Estimates for ideal, clean interfaces

compound; method; remark; work of separation [J/m^2]
zinc pyrovanadate (111) on top of CaGeN2 (110); surrogate r2SCAN+rVV10; -; 1.35
molybdenum phosphide (10-11) on top of sodium bromide (110); surrogate r2SCAN+rVV10; this method failed a lab check: work of separation; 0.72
Fd-3m TiW(100) [bcc (100)] on Cmcm CaPtO3(001); surrogate r2SCAN+rVV10; this method failed a lab check: work of separation; 4.99
Nb3Au (100) on top of Bi2Te2S (0001); surrogate r2SCAN+rVV10; this method failed a lab check: work of separation; 2.01
magnesium ditelluride (100) on top of manganese(II) fluoride (100); surrogate r2SCAN+rVV10; -; 0.7
aluminum (111) in contact with tantalum carbide (110); surrogate r2SCAN+rVV10; this method has passed no lab check, and failed one on pairs that react; 3.66
Cmce CoGe2(110) on Fm-3m ThN(100); surrogate r2SCAN+rVV10; -; 2.63
CaAgP (0001) on top of palladium(II) selenide (100); surrogate r2SCAN+rVV10; -; 1.6
niobium diselenide (0001) on top of Sr3As4 (010); surrogate r2SCAN+rVV10; this method failed a lab check: work of separation; 0.75
lithium (110) on top of HfPdSn (100); surrogate r2SCAN+rVV10; this method failed a lab check: work of separation; 1.84
vanadium nitride (100) on top of MgMoN2 (0001); surrogate r2SCAN+rVV10; this method failed a lab check: work of separation; 1.89
calcium pyroniobate (110) on top of magnesium ditelluride (110); surrogate r2SCAN+rVV10; -; 0.53
nickel monosilicide (011) on top of LiPd (10-11); surrogate r2SCAN+rVV10; -; 2.67
rhombohedral indium monoselenide (0001) on top of NaHoS2 (10-11); surrogate r2SCAN+rVV10; -; 0.24
SrHg (110) on top of Ti3AlN (100); surrogate r2SCAN+rVV10; -; 1.7
P63/mmc Ru(0001) on P-3m1 La2O3(01-11); surrogate r2SCAN+rVV10; this method failed a lab check: work of separation; 1.43
BaPd (010) on top of AlInAs2 (100) [zincblende (110)]; surrogate r2SCAN+rVV10; this method failed a lab check: work of separation; 0.94
P-3m1 La2O2S(0001) on Pnma YF3(101); surrogate r2SCAN+rVV10; -; 0.89
HfSiS (001) on top of Nb3B2 (111); surrogate r2SCAN+rVV10; -; 2.03
P63/mmc Hf(0001) on Pm-3m Cu3Au(100); surrogate r2SCAN+rVV10; -; 4.19
copper (001) in contact with tantalum carbide (110); surrogate r2SCAN+rVV10; this method has passed no lab check, and failed one on pairs that react; 3.67
Fm-3m K2Te(111) on I-42m Zr3GeO8(101); surrogate r2SCAN+rVV10; -; 1.08
Nb5Te4 (100) on top of yttrium diboride (10-10); surrogate r2SCAN+rVV10; -; 1.6
dinickel germanide (100) on top of K3OI (100); surrogate r2SCAN+rVV10; this method failed a lab check: work of separation; 1.58